# Estimates from a network trained on simulations for known or invented materials (not simulated directly)

We ran ML-r2SCAN+rVV10 and r2SCAN on Ba3Te2S [P-3m1] and found that its binding energy E_pol of a hole polaron is 52 meV.
When RaCd2O2Br2 [P4/mbm] is calculated with ML-DFT-r2SCAN, the binding energy E_pol of a hole polaron is 131 meV.
We ran ML-r2SCAN+rVV10 and r2SCAN on AgAl3P2Te2 [C2/c] and found that its binding energy E_pol of a hole polaron is 17.6 meV.
When Sr2YSbO6 [Fm-3m] is calculated with ML-DFT-r2SCAN, the binding energy E_pol of a hole polaron is 306 meV.
When Ba5Zn3Ge3O14 [I4/mmm] is calculated with ML-DFT-r2SCAN, the binding energy E_pol of a hole polaron is 237 meV.
We ran ML-DFT-r2SCAN on Sr2LiY3Se7 [P1] and found that its binding energy E_pol of a hole polaron is 64 meV.
We ran ML-DFT-r2SCAN on RaMg2O3 [Immm] and found that its binding energy E_pol of a hole polaron is 240 meV.
When Sr2YNi2GaO7 [Ima2] is calculated with ML-r2SCAN+U, the binding energy E_pol of a hole polaron is 197 meV.
When S3O9 [R3m] is calculated with ML-DFT-r2SCAN, the binding energy E_pol of a hole polaron is 460 meV.
When LaTa2Br2ClO5 [P2/c] is calculated with ML-DFT-r2SCAN, the binding energy E_pol of a hole polaron is 215 meV.
We ran ML-DFT-r2SCAN on YSc3Ga4N8 [Pbcn] and found that its binding energy E_pol of a hole polaron is 106 meV.
We ran ML-DFT-r2SCAN on CuTaN2 [R-3m] and found that its binding energy E_pol of a hole polaron is 33 meV.
When Mn7Cu6Ni2Ge3S15 [P312] is calculated with ML-DFT-r2SCAN, the binding energy E_pol of a hole polaron is 21.1 meV.
When Sr16Be7HgAs16 [P3m1] is calculated with ML-r2SCAN+rVV10 and r2SCAN, the binding energy E_pol of a hole polaron is 28 meV.
When GdYAg2Se4 [Cmm2] is calculated with ML-DFT-r2SCAN, the binding energy E_pol of a hole polaron is 29 meV.
When Mg2TeAu2O7 [P2/c] is calculated with ML-DFT-r2SCAN, the binding energy E_pol of a hole polaron is 146 meV.
When Tl2SnS3 [R-3c] is calculated with ML-r2SCAN+rVV10 and r2SCAN, the binding energy E_pol of a hole polaron is 31 meV.
When Er4Ga3Au13F60 [I-4] is calculated with ML-DFT-r2SCAN, the binding energy E_pol of a hole polaron is 350 meV.
We ran ML-DFT-r2SCAN on In3NbO7 [C2221] and found that its binding energy E_pol of a hole polaron is 256 meV.
We ran ML-r2SCAN+rVV10 and r2SCAN on Ba2In5P5 [Pnma] and found that its binding energy E_pol of a hole polaron is 19.5 meV.
When Ba4SrHg2I2O6 [C2/m] is calculated with ML-DFT-r2SCAN, the binding energy E_pol of a hole polaron is 172 meV.
When RbRhO2 [R-3m] is calculated with ML-DFT-r2SCAN, the binding energy E_pol of a hole polaron is 98 meV.
We ran ML-r2SCAN+rVV10 and r2SCAN on Ba5Ca3Te8 [R-3m] and found that its binding energy E_pol of a hole polaron is 36 meV.
When Rb2Li4AsSe5Br [P-1] is calculated with ML-DFT-r2SCAN, the binding energy E_pol of a hole polaron is 84 meV.